# Predictions of a model fitted to DFT for materials that may not exist (not calculations)

At the ML-r²SCAN level, Ba2LaMg3Al4Ga3Ru2 in P3 shows a bulk modulus B of 48 GPa.

At the ML-r2SCAN+rVV10 level, a-Te0.48Sb0.25Ag0.14Ge0.13 (remark: a learned potential made the glass) shows a formation energy per atom of 0.0 eV atom⁻¹.